Surrogate-model predictions

{"compound": "LaPt2(111)/Ti3Al(10-10)", "method": "estimated r²SCAN+rVV10", "work of separation [J/m²]": 3.37}
{"compound": "WB(001)/TaON(100)", "method": "estimated r²SCAN+rVV10", "remark": "this method failed a lab check: work of separation", "work of separation [J/m²]": 1.64}
{"compound": "Cr3C2(001)/SrGeTeO6(11-20)", "method": "estimated r²SCAN+rVV10", "remark": "this method failed a lab check: work of separation", "work of separation [J/m²]": 3.76}
{"compound": "SrMg(111)/SrSn(001)", "method": "estimated r²SCAN+rVV10", "work of separation [J/m²]": 1.18}
{"compound": "C2/m NbSb2(20-1) on P4/mmm FePd(001)", "method": "estimated r²SCAN+rVV10", "work of separation [J/m²]": 3.11}
{"compound": "Sr3SnO(110)/Ti(0001)", "method": "estimated r²SCAN+rVV10", "work of separation [J/m²]": 1.31}
{"compound": "V(110) on YF3(111)", "method": "estimated r²SCAN+rVV10", "remark": "this method failed a lab check: a work of adhesion's change between two substrates", "work of separation [J/m²]": 1.14}
{"compound": "Hf5Ge3(0001)/Nb(100)", "method": "estimated r²SCAN+rVV10", "work of separation [J/m²]": 3.78}
{"compound": "Ag(111) on ZrSi(111)", "method": "estimated r²SCAN+rVV10", "remark": "this method has passed no lab check, and failed one on pairs that react", "work of separation [J/m²]": 2.21}
{"compound": "ZrRu(100)/Mo2C(010)", "method": "estimated r²SCAN+rVV10", "work of separation [J/m²]": 4.63}
{"compound": "TbHg(111)/body-centered cubic W(110)", "method": "estimated r²SCAN+rVV10", "work of separation [J/m²]": 3.35}
{"compound": "Nb3Sn(100)/Co2FeGa(100)", "method": "estimated r²SCAN+rVV10", "work of separation [J/m²]": 4.09}
{"compound": "Fm-3m TiN(100) on R-3m TlBiS2(0001)", "method": "estimated r²SCAN+rVV10", "remark": "this method failed a lab check: work of separation", "work of separation [J/m²]": 0.34}
{"compound": "SmRh(111)/SrMg2Bi2(0001)", "method": "estimated r²SCAN+rVV10", "remark": "this method failed a lab check: work of separation", "work of separation [J/m²]": 2.11}
{"compound": "ScAl3(110)/LaOS(111)", "method": "estimated r²SCAN+rVV10", "remark": "this method failed a lab check: work of separation", "work of separation [J/m²]": 1.61}
{"compound": "I41md TaP(001) on F-43m ThNiSn(100)", "method": "estimated r²SCAN+rVV10", "remark": "this method failed a lab check: work of separation", "work of separation [J/m²]": 3.44}
{"compound": "Cmcm ScGe2(010) on P-4m2 CdZnTe2(001) [zincblende (100)]", "method": "estimated r²SCAN+rVV10", "remark": "this method failed a lab check: work of separation", "work of separation [J/m²]": 1.08}
{"compound": "TaB(010)/ZnAl2S4(100)", "method": "estimated r²SCAN+rVV10", "remark": "this method failed a lab check: work of separation", "work of separation [J/m²]": 2.72}
{"compound": "ScTaO4(010)/BeSe(110)", "method": "estimated r²SCAN+rVV10", "work of separation [J/m²]": 0.9}
{"compound": "R-3c NaNO3(0001) on Cmc21 Si2N2O(010)", "method": "estimated r²SCAN+rVV10", "work of separation [J/m²]": 1.09}
{"compound": "MnIr(110)/SrBr2(001)", "method": "estimated r²SCAN+rVV10", "remark": "this method failed a lab check: work of separation", "work of separation [J/m²]": 0.83}
{"compound": "Tm2O2S(0001)/WSe2(0001)", "method": "estimated r²SCAN+rVV10", "work of separation [J/m²]": 0.37}
{"compound": "Cu3Au(111)/InSb(111)A", "method": "estimated r²SCAN+rVV10", "remark": "this method failed a lab check: work of separation", "work of separation [J/m²]": 1.43}
{"compound": "ZnGa2O4(111)/Ba2BiSbO6(0001)", "method": "estimated r²SCAN+rVV10", "work of separation [J/m²]": 2.48}